Estimated by a model fitted to DFT

ML-r2SCAN+rVV10 predicts that I-42d CuAlSe2(110) on Fm-3m CdF2(110) has a work of separation of 1.44 J/m².